Estimated by a model fitted to DFT

Crystal; Symmetry; Case; Method; Result
TiC; Fm-3m; F in interstitial configuration, rock-salt; ML-predicted r2SCAN; migration energy 2.93 eV
CdTe; F-43m; Ti migration by the interstitial mechanism, zinc-blende, charge +1; surrogate r2SCAN; energy barrier for diffusion (excluding formation) 1.02 eV
TiSi2; -; N(Ti) diffusing via V(Ti), C54; ML-r2SCAN; hopping barrier for long-range diffusion 4.26 eV
Au; -; N(Au) diffusing via V(Au), fcc; ML-predicted r2SCAN; migration enthalpy 0.45 eV
CaF2; -; interstitially diffusing Sn carrying total charge +4, fluorite-type; ML-predicted r2SCAN; energy barrier for diffusion (excluding formation) 2.61 eV
monoclinic HfO2; -; Pd_int in charge state 0; surrogate r2SCAN; migration enthalpy 2.35 eV
orthorhombic YF3; -; Sc on interstitial sites in charge state +1; ML-estimated r2SCAN; energy barrier for diffusion (excluding formation) 1.26 eV
SiC; -; +3 state of Cr_i, 4H; ML-estimated r2SCAN; diffusion barrier 3.08 eV